Q: What does ML-r2SCAN+rVV10 with HSE06 band edges give for Pt(111) on WO3(001) (monoclinic tungsten trioxide structure)?
A: The Schottky barrier Φ$_n$ is 0.37 eV.

Q: What does ML-r2SCAN+rVV10 with HSE06 band edges give for Hf(0001) on MgCO3(10−14) (calcite structure)?
A: The Schottky barrier Φ$_n$ is 2.07 eV.

Q: What does ML-r2SCAN+rVV10 with HSE06 band edges give for a film of Mg(0001) on La$_2$O$_3$(0001)?
A: The Schottky barrier Φ$_n$ is 1.24 eV.

Q: What does ML-r2SCAN+rVV10 with HSE06 band edges give for a film of Ni(001) on Mg-terminated KMgF$_3$(001)?
A: The Schottky barrier Φ$_n$ is 4.47 eV.

Q: What does ML-r2SCAN+rVV10 with HSE06 band edges give for a film of Pd(111) on Li$_2$O(111)?
A: The Schottky barrier Φ$_n$ is 5.19 eV.

Q: What does ML-r2SCAN+rVV10 with HSE06 band edges give for a film of Ce(111) on HfSiO$_4$(101)?
A: The Schottky barrier Φ$_n$ is 2.43 eV.

Q: What does ML-r2SCAN+rVV10 with HSE06 band edges give for a film of Ta(110) on CaMoO$_4$(001)?
A: The Schottky barrier Φ$_n$ is 0.58 eV.

Task: estimate the ML-r2SCAN+rVV10 with HSE06 band edges result for a film of Ta(110) on Al$_2$SiO$_5$(101).
Answer: Schottky barrier Φ$_n$ 2.50 eV